| crystal | functional | remark | electron barrier [eV] |
|---|---|---|---|
| 1L Sb2Te3 contacted by As (01-12) | ML-r2SCAN+rVV10 with HSE06 band edges | this method failed a lab check | -0.04 |
| 1L phosphorene contacted by TaSe2 | ML-r2SCAN+rVV10 with HSE06 band edges | this method failed a lab check | 1.33 |
| 1L PbI2 contacted by AuIn2 (111) | ML-r2SCAN+rVV10 with HSE06 band edges | this method failed a lab check | -0.10 |
| 1L ZrS3 contacted by TiN (100) | ML-r2SCAN+rVV10 with HSE06 band edges | this method failed a lab check | 0.15 |
| monolayer MoTe2 on Pt(100) | ML-r2SCAN+rVV10 with HSE06 band edges | this method failed a lab check | 0.82 |
| 1L Sb2Te3 contacted by Mg (0001) | ML-r2SCAN+rVV10 with HSE06 band edges | this method failed a lab check | -0.42 |
| 1L h-BN contacted by AuAl2 (111) | ML-r2SCAN+rVV10 with HSE06 band edges | this method failed a lab check | 2.41 |
| monolayer GaS on Td-WTe2 | ML-r2SCAN+rVV10 with HSE06 band edges | this method failed a lab check | 1.09 |
| 1L BiOCl contacted by TiN (110) | ML-r2SCAN+rVV10 with HSE06 band edges | this method failed a lab check | -0.41 |
| 1L Bi2Te3 contacted by Pd (111) | ML-r2SCAN+rVV10 with HSE06 band edges | this method failed a lab check | -0.41 |
| 1L SnSe2 contacted by PdTe2 | ML-r2SCAN+rVV10 with HSE06 band edges | this method failed a lab check | 0.17 |
| monolayer WSSe (Se side down) on Ca2N | ML-r2SCAN+rVV10 with HSE06 band edges | this method failed a lab check | 0.48 |